ML estimates for possibly hypothetical materials (not first-principles results).

Te6O11Cl2 (Cmcm), (0 1 1)-oriented surface, from the bulk band edges
functional: ML-r2SCAN+rVV10
ionization potential: 6.8 eV

Zr74Ta14Si6Ti6 metallic glass
functional: ML-r2SCAN
remark: a learned potential made the glass; the modulus is about 15% above a fully relaxed glass's
Young's modulus: 78 GPa

Ca3Pt2 (P-3m1)
functional: ML-r2SCAN
resistivity at 300 K: 16 μΩ cm

MnCuAsPS6 (Pmmm)
functional: ML-r2SCAN+rVV10
plasma frequency: 1.2 eV

Sc dissolved in Pt at 650 K
functional: ML-r2SCAN
free energy of segregation to grain boundaries: -0.1 eV

amorphous Sb83Al17 oxynitride with 35% N
functional: ML-HSE06
remark: a learned potential made the glass
predicted gap with tail states: 2.6 eV

RbLi2InO7 (C2/m)
functional: ML-r2SCAN
electronic permittivity by r2SCAN: 2.7

Cs4BaAs2 (R-3m), temperature: 300
functional: ML-r2SCAN
mean lattice thermal conductivity with one isotope of each element at 300 K by the Boltzmann equation in r2SCAN: 0.4 W/(m K)

Tl3AsSe3 (I4/mmm), (1 1 0)-oriented surface
functional: ML-r2SCAN+rVV10
work function: 4.3 eV

a-La0.94B0.06O1.5
functional: ML-r2SCAN with HSE06's shift
remark: a learned potential made the glass; this method failed a lab check
predicted Tauc gap: 4.9 eV

Mn2Au(110) (I4/mmm) on a PrCuS2(001) (P21/c) substrate
functional: ML-r2SCAN+rVV10 with HSE06 band edges
remark: this method failed a lab check; 4f levels left out
electron barrier: 0.8 eV

BaSr2As2 (P-3m1)
functional: ML-r2SCAN+rVV10
remark: without LO-TO splitting
highest zone-center phonon: 158 cm-1

NbN2 (C2/m)
functional: ML-r2SCAN
formation energy: -0.9 eV/atom

PdZnIn (Pnma), (0 1 1)-oriented surface
functional: ML-r2SCAN+rVV10
work function: 4.3 eV

Ti4VN (Cmc21), neutral N vacancy, μ_N at the N-rich limit
functional: ML-r2SCAN
formation energy: 4.7 eV

Na3AuO3 (P42/mnm)
functional: ML-r2SCAN
formation energy: -1.2 eV/atom